Please note that all values here are machine-learned estimates of the indicated method's results, not actual calculations or measurements. Some random noise has been added.

The predicted binding energy E_b (neutral pair from neutral constituents, isolated defects minus complex) for a defect pair of a Li interstitial and a Na interstitial in anatase titanium(IV) oxide, using ML-predicted HSE06, is 0.61 eV.
For a single Al interstitial at the junction of amorphous Al<sub>0.6</sub>Hf<sub>0.4</sub>O<sub>1.7</sub> and SiGe(001) (remark: an idealized interface; a learned potential made the glass), ML-predicted r²SCAN gives the interface segregation energy as about -4.0 eV.
With the ML-predicted r2SCAN+rVV10 functional, the interfacial work of separation (both surfaces relaxed, impurity retained by the one that binds it more strongly) for Sb(0001) deposited over Al impurities at 1.2e15 cm⁻² on TiSi<sub>2</sub>(111) (C54 structure) (remark: this method has passed no lab check, and failed one on pairs that react) works out to about 0.5 J m⁻².
In ML-predicted HSE06, the binding energy of the complex for neutral pair from neutral constituents (isolated defects minus complex) associated with a complex of interstitial Na and F incorporated on the O sublattice in magnesia (Fm-3m) is about 0.3 eV.
Within ML-predicted r²SCAN, the segregation energy (best interface site versus semiconductor bulk, negative values favour pile-up) for a single Pd interstitial at the interface between NiSi (MnP type) and SiGe(110) (remark: an idealized interface) comes to about -1.7 eV.
Result for the Zn_Si–Liᵢ complex in diamond cubic Si (No. 227), ML-predicted HSE06 level, binding energy of the complex (neutral pair from neutral constituents, > 0 is attractive): 1.8 eV.
Density functional theory with ML-predicted r²SCAN puts the segregation energy per dopant atom for Ge substituting for Si at the amorphous Al<sub>0.6</sub>Si<sub>0.4</sub>O<sub>1.7</sub>/Si(001) interface (remark: an idealized interface; a learned potential made the glass) at about -0.06 eV.
Applied to an overlayer of Sb(0001) on W<sub>2</sub>C(111) (ζ-Fe2N structure) with 10.2 atoms/nm² of H at the buried interface (remark: not checked against measurements), ML-predicted r²SCAN gives the work of separation (relaxed, with the impurity staying on whichever surface gives the lower energy) as 0.5 J m⁻².
As for a single Bi atom replacing Ge where WNi<sub>4</sub> meets Ge(111) (remark: an idealized interface), the interface segregation energy (lowest-energy interface site minus semiconductor bulk site) with ML-predicted r²SCAN comes out at about -0.87 eV.
In this work, the binding energy (positive if they attract) (between neutral defects) for B on Ge's site next to interstitial Na in rutile GeO2 (P42/mnm) at the ML-predicted HSE06 level is 5.3 eV.
If you need the pair binding energy (positive if bound) for neutral pair from neutral constituents for the (Au<sub>i</sub>–V<sub>Ti</sub>) defect complex in anatase titanium dioxide, ML-predicted HSE06 gives 4.2 eV.
The ML-predicted HSE06 number for the total cluster binding energy of a vacant site bordered by two Sn and one Mg in substitutional positions in diamond-cubic Ge (Fd-3m) (remark: all defects neutral) is about 2.7 eV.
The table lists the ML-predicted r²SCAN interface segregation energy (lowest-energy interface site minus semiconductor bulk site) for As at a site normally held by Ge where CoSi<sub>2</sub> meets Ge(111) (remark: an idealized interface) as -0.7 eV.
If ML-predicted r²SCAN is used for the W(110)-on-TiN(001) (rock salt structure) interface carrying 12.1 atoms of Ti per square nanometre (remark: not checked against measurements), the resulting relaxed separation work is about 2.8 J m⁻².
If you need the work of separation (relaxed separated slabs minus the joined interface, per unit area, with the impurity on its preferred side) for the Rh(111)/LiGaO<sub>2</sub>(010) (β-NaFeO2 structure) stack with 7.5 atoms of Cl per square nanometre between the layers (remark: not checked against measurements), ML-predicted r²SCAN gives 0.2 J m⁻².
For a complex of a substitutional Br dopant and a Ru interstitial defect in Si (silicon), ML-predicted HSE06 gives the pairing energy (energy released on pairing) for neutral defects as 2.0 eV.
According to ML-predicted HSE06, the binding energy (positive means attraction) for neutral defects for the complex formed by the Si vacancy and a substitutional Bi impurity at the Ge site in zinc-blende SiGe (atomically ordered alloy) equals 1.78 eV.
